Machine-learning estimates, not calculations

Within ML-estimated r²SCAN+rVV10, R-3m PdCoO2(0001) on P63mc CdS(0001)B (remark: this method failed a lab check: work of separation) is found to have an ideal work of separation of 2.73 J/m^2.
Within ML-estimated r²SCAN+rVV10, TiSe₂(0001) (P-3m1)/Cu₂ZnGeSe₄(101) (I-42m) (remark: this method failed a lab check: work of separation) is found to have an ideal work of separation of 0.28 J/m^2.
Within ML-estimated r²SCAN+rVV10, Cu(110) (Fm-3m)/CaGeN₂(110) (I-42d) (remark: this method failed a lab check: work of separation) is found to have an ideal work of separation of 1.97 J/m^2.
SrNbO₃(010) (Pnma)/HfO₂(001) (P4₂/nmc) was studied in ML-estimated r²SCAN+rVV10 (remark: this method failed a lab check: work of separation), where its ideal work of separation equals 1.47 J/m^2.
P63/mmc CuAlO2(10-10) on I4/mmm Sr2TiO4(001) was studied in ML-estimated r²SCAN+rVV10, where its ideal work of separation equals 0.61 J/m^2.
Within ML-estimated r²SCAN+rVV10, Zr₅Te₆(11-20) (P-3m1)/PbS(111) (Fm-3m) (remark: this method failed a lab check: work of separation) is found to have an ideal work of separation of 0.83 J/m^2.
Within ML-estimated r²SCAN+rVV10, ZrGe(110) (Pnma)/ThRh₃(100) (Pm-3m) is found to have an ideal work of separation of 4.18 J/m^2.
Within ML-estimated r²SCAN+rVV10, LaSn₃(100) (Pm-3m)/AlF₃(01-12) (R-3c) (remark: this method failed a lab check: work of separation) is found to have an ideal work of separation of 0.84 J/m^2.
YF₃(101) (Pnma)/LuNbO₄(010) (C2/c) was studied in ML-estimated r²SCAN+rVV10, where its ideal work of separation equals 0.85 J/m^2.
Within ML-estimated r²SCAN+rVV10, WC(10-10) (P-6m2)/Ti(0001) (P6₃/mmc) is found to have an ideal work of separation of 6.39 J/m^2.
V₃B₂(100) (P4/mbm)/Sm₂O₂Te(103) (I4/mmm) was studied in ML-estimated r²SCAN+rVV10 (remark: this method failed a lab check: work of separation), where its ideal work of separation equals 2.29 J/m^2.
Within ML-estimated r²SCAN+rVV10, Cu(111) (Fm-3m)/MnPd(001) (P4/mmm) is found to have an ideal work of separation of 3.11 J/m^2.
ZnS(110) (F-43m)/CaO(100) (Fm-3m) was studied in ML-estimated r²SCAN+rVV10, where its ideal work of separation equals 0.42 J/m^2.
Nb₃Sn(110) (Pm-3n)/Mo(110) (Im-3m) was studied in ML-estimated r²SCAN+rVV10, where its ideal work of separation equals 5.08 J/m^2.
the PdSi(011)/Nb(110) interface was studied in ML-estimated r²SCAN+rVV10 (remark: this method has passed no lab check, and failed one on pairs that react), where its ideal work of separation equals 3.57 J/m^2.
Within ML-estimated r²SCAN+rVV10, Bi₂Se₃(0001) (R-3m)/CdS(0001)A (P6₃mc) is found to have an ideal work of separation of 0.35 J/m^2.
Within ML-estimated r²SCAN+rVV10, the ScPO₄(100)/CuPd(110) interface (remark: this method failed a lab check: a work of adhesion's change between two substrates) is found to have an ideal work of separation of 0.77 J/m^2.
Within ML-estimated r²SCAN+rVV10, I4/mmm Gd2BiO2(001) on R-3m CuRhO2(01-12) (remark: this method failed a lab check: work of separation) is found to have an ideal work of separation of 3.36 J/m^2.
the B-terminated ZrB₂(0001)/CuZn(110) interface was studied in ML-estimated r²SCAN+rVV10 (remark: this method has passed no lab check, and failed one on pairs that react), where its ideal work of separation equals 3.66 J/m^2.
TaO₂(110) (P4₂/mnm)/YGa₂(0001) (P6/mmm) was studied in ML-estimated r²SCAN+rVV10, where its ideal work of separation equals 2.83 J/m^2.
P6/mmm ScB2(0001) on P6422 TaSi2(0001) was studied in ML-estimated r²SCAN+rVV10, where its ideal work of separation equals 4.97 J/m^2.
P6/mmm AlB2(0001) on P4/nmm LaOF(101) was studied in ML-estimated r²SCAN+rVV10 (remark: this method failed a lab check: work of separation), where its ideal work of separation equals 1.22 J/m^2.
Within ML-estimated r²SCAN+rVV10, Rh(110) (Fm-3m)/Co₂B(211) (I4/mcm) is found to have an ideal work of separation of 4.78 J/m^2.
Im-3m Fe(110) on Cmcm NiB(111) was studied in ML-estimated r²SCAN+rVV10, where its ideal work of separation equals 4.64 J/m^2.